Calculated results with some random noise added

* HfZrO<sub>4</sub> (space group Pc, #7), substitutional Mg impurity at the Hf site adjacent to a substitutional C impurity at the O site (MgHf–CO), long-range-ordered alloy: approximate HSE06 hybrid DFT E<sub>b</sub> for (C<sub>O</sub>-Mg<sub>Hf</sub>)<sup>-4</sup> formed from C<sub>O</sub><sup>-2</sup> + Mg<sub>Hf</sub><sup>-2</sup> (energy cost of separating the pair) -1.2 eV
* monoclinic HfO<sub>2</sub>, substitutional Ta impurity at the Hf site adjacent to a substitutional C impurity at the O site (TaHf–CO): approximate HSE06 hybrid DFT E<sub>b</sub> for Fermi level in the middle of the gap (energy cost of separating the pair) 1.01 eV
* ZB GaAs, Ga-on-As antisite defect adjacent to a substitutional Cu impurity at the Ga site (GaAs–CuGa): approximate HSE06 hybrid DFT (remark: Cu_Ga–Ga_As can rearrange into a lower defect) E<sub>b</sub> for (Cu<sub>Ga</sub>-Ga<sub>As</sub>)<sup>-1</sup> formed from Cu<sub>Ga</sub><sup>-1</sup> + Ga<sub>As</sub><sup>0</sup> (energy cost of separating the pair) 1.19 eV
* diamond cubic Si (space group Fd-3m, #227), C interstitial adjacent to a substitutional Ge dopant (C<sub>i</sub>–Ge<sub>Si</sub>): approximate HSE06 hybrid DFT E<sub>b</sub> for (Ge<sub>Si</sub>-C<sub>i</sub>)<sup>-1</sup> formed from Ge<sub>Si</sub><sup>0</sup> + C<sub>i</sub><sup>-1</sup> (energy cost of separating the pair) 0.38 eV
* wurtzite AlN (space group P63mc), Be on Al's site next to Ge on Al's site: approximate HSE06 hybrid DFT E<sub>b</sub> for (Be<sub>Al</sub>-Ge<sub>Al</sub>)<sup>-2</sup> formed from Be<sub>Al</sub><sup>-1</sup> + Ge<sub>Al</sub><sup>-1</sup> (energy cost of separating the pair) -0.35 eV
* zinc-blende InP (space group F-43m), Se on P's site next to a vacancy of P: approximate HSE06 hybrid DFT E<sub>b</sub> for (Se<sub>P</sub>-V<sub>P</sub>)<sup>+2</sup> formed from Se<sub>P</sub><sup>+1</sup> + V<sub>P</sub><sup>+1</sup> (energy cost of separating the pair) -0.05 eV
* rutile GeO<sub>2</sub> (space group P4<sub>2</sub>/mnm, #136), substitutional Ga impurity at the Ge site adjacent to a substitutional F impurity at the O site (GaGe–FO): approximate HSE06 hybrid DFT E<sub>b</sub> for Fermi level at the valence band maximum (energy cost of separating the pair) 0.68 eV
* InGaZnO4 (space group P2/m), Mg on Zn's site next to a vacancy of In, an ordered alloy: approximate HSE06 hybrid DFT (remark: Mg_Zn–v_In(-2) can rearrange into a lower defect; Mg_Zn–v_In can rearrange into a lower defect) E<sub>b</sub> for (Mg<sub>Zn</sub>-V<sub>In</sub>)<sup>-2</sup> formed from Mg<sub>Zn</sub><sup>0</sup> + V<sub>In</sub><sup>-2</sup> (energy cost of separating the pair) 0.26 eV
* alpha-quartz SiO<sub>2</sub>, Li interstitial adjacent to a substitutional N impurity at the O site (Li<sub>i</sub>–N<sub>O</sub>): approximate HSE06 hybrid DFT E<sub>b</sub> for Fermi level at the valence band maximum (energy cost of separating the pair) -1.16 eV
* α-Al<sub>2</sub>O<sub>3</sub> (space group R-3c, #167), Al-site vacancy adjacent to a substitutional Mg impurity at the Al site (VAl–MgAl): approximate HSE06 hybrid DFT (remark: Mg_Al–v_Al(-4) may not be converged; Mg_Al–v_Al can rearrange into a lower defect; v_Al can rearrange into a lower defect) E<sub>b</sub> for Fermi level in the middle of the gap (energy cost of separating the pair) -1.06 eV
* hexagonal GaN, substitutional Ca impurity at the Ga site adjacent to a substitutional B impurity at the Ga site (CaGa–BGa): approximate HSE06 hybrid DFT E<sub>b</sub> for Fermi level at the conduction band minimum (energy cost of separating the pair) 0.32 eV
* 4H-SiC, C self-interstitial adjacent to a substitutional P impurity at the C site (C<sub>i</sub>–P<sub>C</sub>): approximate HSE06 hybrid DFT (remark: P_C–C_i(0) is lower with its parts further apart) E<sub>b</sub> for (P<sub>C</sub>-C<sub>i</sub>)<sup>0</sup> formed from P<sub>C</sub><sup>+1</sup> + C<sub>i</sub><sup>-1</sup> (energy cost of separating the pair) 0.58 eV
* zinc blende AlAs (space group F-43m, #216), H interstitial adjacent to a substitutional C impurity at the As site (H<sub>i</sub>–C<sub>As</sub>): approximate HSE06 hybrid DFT E<sub>b</sub> for Fermi level at the conduction band minimum (energy cost of separating the pair) 0.07 eV
* beta-Ga2O3 (space group C2/m), Be on Ga's site next to Zn on Ga's site: approximate HSE06 hybrid DFT (remark: the host may rearrange around Be_Ga–Zn_Ga(+2)) E<sub>b</sub> for Fermi level at the host's own trapped hole's level (energy cost of separating the pair) 0.72 eV
* c-In<sub>2</sub>O<sub>3</sub>, substitutional Mg impurity at the In site adjacent to a substitutional C impurity at the O site (MgIn–CO): approximate HSE06 hybrid DFT (remark: C_O–Mg_In(+5) may not be converged; C_O(+6) may not be converged; the host may rearrange around Mg_In(+1)) E<sub>b</sub> for Fermi level at the host's own trapped hole's level (energy cost of separating the pair) 2.56 eV
* monoclinic ZrO2 (space group P21/c), Mg on Zr's site next to interstitial H: approximate HSE06 hybrid DFT (remark: the host may rearrange around Mg_Zr–H_i(+1); the host may rearrange around Mg_Zr(+2)) E<sub>b</sub> for Fermi level at the host's own trapped hole's level (energy cost of separating the pair) 0.13 eV
* β-Si<sub>3</sub>N<sub>4</sub>, Si-site vacancy adjacent to a substitutional Hf impurity at the Si site (VSi–HfSi): approximate HSE06 hybrid DFT (remark: Hf_Si–v_Si(0) can rearrange into a lower defect; the host may rearrange around Hf_Si–v_Si(0); Hf_Si–v_Si can rearrange into a lower defect; v_Si can rearrange into a lower defect) E<sub>b</sub> for Fermi level at the valence band maximum (energy cost of separating the pair) 1.41 eV
* fluorite CaF<sub>2</sub>, F-site vacancy adjacent to a substitutional Na impurity at the Ca site (VF–NaCa): approximate HSE06 hybrid DFT E<sub>b</sub> for (Na<sub>Ca</sub>-V<sub>F</sub>)<sup>-1</sup> formed from Na<sub>Ca</sub><sup>-1</sup> + V<sub>F</sub><sup>0</sup> (energy cost of separating the pair) 0.3 eV
* rutile SnO<sub>2</sub> (space group P4<sub>2</sub>/mnm, #136), substitutional Zn impurity at the Sn site adjacent to a substitutional F impurity at the O site (ZnSn–FO): approximate HSE06 hybrid DFT E<sub>b</sub> for (F<sub>O</sub>-Zn<sub>Sn</sub>)<sup>0</sup> formed from F<sub>O</sub><sup>+1</sup> + Zn<sub>Sn</sub><sup>-1</sup> (energy cost of separating the pair) 1.67 eV